According to ML-r2SCAN+rVV10, a film of Ca(001) on NiGe(111) (remark: this method failed a lab check) has a W_sep of 2.20 J/m².
At the ML-r2SCAN with HSE06 band edges level, ZrIr2 on GaN(000-1) (remark: this method failed a lab check) shows a Φ_Bn of 0.80 eV.
At the ML-HSE06 + spin-orbit coupling level, GaAs/In0.1875Al0.8125As0.625P0.375 on Ge(110) (remark: this method failed a lab check) shows a conduction band discontinuity ΔE_c (positive if higher in In₀.₁₈₇₅Al₀.₈₁₂₅As₀.₆₂₅P₀.₃₇₅) of 0.06 eV.
At the ML-r2SCAN level, SrRh₂Se₄ (space group Pca2₁) shows a predicted E_g of 0.57 eV.